Output of a DFT surrogate for possibly hypothetical materials:

formula & space group & functional & enthalpy of formation [eV atom⁻¹] \\
\hline
Te$_6$Sr$_5$O & C2/m, No. 12 & ML-r²SCAN & -1.82 \\
FeTi$_2$NbO$_8$ & Amm2, No. 38 & ML-r²SCAN+U & -2.87 \\
Ca$_2$Sn$_2$InCu$_3$O$_8$ & P222$_1$, No. 17 & ML-r²SCAN+U & -1.80 \\
La$_8$Fe$_3$CoGe$_4$C$_4$ & R-3m, No. 166 & ML-r²SCAN & -0.50 \\